# Learned estimates of DFT results for materials that may not exist

formula  functional  remark  result
AlAs/AlAs0.3125P0.6875 heterostructure, pseudomorphic on GaAs(110)  ML-HSE06 + spin-orbit coupling  this method failed a lab check  CBO (AlAs0.3125P0.6875 relative to AlAs) -0.21 eV
Zn0.9375Mg0.0625Se/AlAs on Ge(110)  ML-HSE06 + spin-orbit coupling  this method failed a lab check  CBO (AlAs relative to Zn0.9375Mg0.0625Se) 0.16 eV
In0.8125Ga0.1875As0.375P0.625/MgSe0.75Te0.25 heterostructure, pseudomorphic on InP(001)  ML-HSE06 + spin-orbit coupling  this method failed a lab check  CBO (MgSe0.75Te0.25 relative to In0.8125Ga0.1875As0.375P0.625) 0.95 eV
In0.0625Al0.3125Ga0.625As/GaSb on GaSb(110)  ML-HSE06 + spin-orbit coupling  this method failed a lab check  CBO (GaSb relative to In0.0625Al0.3125Ga0.625As) 0.75 eV
In0.1875Al0.125Ga0.6875As/In0.1875Al0.375Ga0.4375As0.75Sb0.25 heterostructure, pseudomorphic on InP(001)  ML-HSE06 + spin-orbit coupling  this method failed a lab check  CBO (In0.1875Al0.375Ga0.4375As0.75Sb0.25 relative to In0.1875Al0.125Ga0.6875As) 0.35 eV
In0.4375Al0.5625As0.8125P0.1875/In0.5625Al0.4375As on InP(001)  ML-HSE06 + spin-orbit coupling  this method failed a lab check  CBO (In0.5625Al0.4375As relative to In0.4375Al0.5625As0.8125P0.1875) -0.25 eV
In0.4375Al0.5625Sb/In0.875Ga0.125As on GaSb(001)  ML-HSE06 + spin-orbit coupling  this method failed a lab check  CBO (In0.875Ga0.125As relative to In0.4375Al0.5625Sb) -1.35 eV
Mg0.375Cd0.125Zn0.5O/Mg0.125Cd0.1875Zn0.6875O heterostructure, pseudomorphic on ZnO(0001)  ML-HSE06 + spin-orbit coupling  this method failed a lab check  CBO (Mg0.125Cd0.1875Zn0.6875O relative to Mg0.375Cd0.125Zn0.5O) -0.46 eV